ML-r²SCAN gives Sc2TiO5 (C2/c, No. 15) a heat of formation of -3.6 eV atom⁻¹.
ML-r²SCAN predicts that CaPb2B (P4/mcc, No. 124) has a heat of formation of -0.2 eV atom⁻¹.
ML-vdW-DF3-opt2 predicts that La7Tl2Ru3Pt (Imm2) has a heat of formation of -0.4 eV atom⁻¹.
ML-r²SCAN gives CuInZrSe3 (Cmcm, No. 63) a heat of formation of -0.9 eV atom⁻¹.
ML-r²SCAN+U predicts that MgSc11NiW5O35 (P1) has a heat of formation of -3.0 eV atom⁻¹.
ML-r²SCAN+rVV10 predicts that RbRuBr6 (F-43m, No. 216) has a heat of formation of -0.7 eV atom⁻¹.
ML-r²SCAN gives Zr2ZnN (Cmcm, No. 63) a heat of formation of -1.2 eV atom⁻¹.
ML-HSE predicts that Mg4B6O13 (P3, No. 143) has a heat of formation of -2.6 eV atom⁻¹.
ML-r²SCAN gives Re3PdSi4 (R3, No. 146) a heat of formation of -0.3 eV atom⁻¹.
ML-r²SCAN predicts that Na7AlNb2O10 (P-1, No. 2) has a heat of formation of -2.5 eV atom⁻¹.
ML-r²SCAN+rVV10 gives KFeSe (P4/nmm, No. 129) a heat of formation of -0.7 eV atom⁻¹.
ML-r²SCAN predicts that Y3Er2Au15C15 (P4/mmm, No. 123) has a heat of formation of -0.1 eV atom⁻¹.
ML-r²SCAN+U gives MgMn3F8 (Pm-3m, No. 221) a heat of formation of -3.1 eV atom⁻¹.
ML-r²SCAN predicts that MgNi3H5 (P21/c, No. 14) has a heat of formation of -0.1 eV atom⁻¹.
ML-r²SCAN+rVV10 predicts that Co2SbAs3 (R3m, No. 160) has a heat of formation of -0.1 eV atom⁻¹.
ML-r²SCAN predicts that Ba2Ta2O7 (Cmc21) has a heat of formation of -3.3 eV atom⁻¹.